Machine-learning estimates, not calculations

A complex of an iron atom occupying a gallium site and tantalum in place of one gallium atom in wurtzite GaN was studied in ML-estimated HSE06 (remark: shallow levels aren't counted), where its +2/+1 ionization level above the VBM equals 1.73 eV.
Ag on Hf's site next to interstitial H in monoclinic HfO2 was studied in surrogate HSE06, where its binding energy (attraction positive) for Ag_Hf(-2) + H_i(+1) → Ag_Hf–H_i(-1) equals 1.19 eV.
Within ML-estimated HSE06, substitutional Ge on the Si sublattice beside B at a C site in beta-SiC (remark: shallow levels aren't counted) is found to have a +1/0 level relative to the VBM of 0.16 eV.
Lu substituting for Al in the first coordination shell of an interstitial Co atom in sapphire (Al2O3) was studied in ML-HSE06, where its association energy for Lu_Al(0) + Co_i(0) → Lu_Al–Co_i(0) equals 0.53 eV.
Within ML-predicted HSE06, an extra, interstitial Cu atom beside a Cr interstitial in α-quartz SiO2 [P3221] (remark: shallow levels aren't counted) is found to have an energy of the +3/+2 transition above the valence band top of 1.59 eV.
Within ML-HSE06, Li on Zn's site next to Ta on Zn's site in wurtzite ZnO is found to have a complex binding energy for total charge +2 of 1.52 eV.
Within ML-HSE06, a F interstitial next to a Mn interstitial in silicon is found to have a binding energy evaluated at the conduction band's bottom of 1.12 eV.
Fe on B's site next to Re on B's site in BN [F-43m] was studied in ML-predicted HSE06 (remark: shallow levels aren't counted), where its depth of the +1/0 level below the CBM equals 2.43 eV.
Within ML-HSE06, a complex of a vacant Cd site and Cd on the Te sublattice at nearest-neighbour separation in zinc-blende CdTe [F-43m] is found to have a fixed-charge binding energy (q = +2) of 1.29 eV.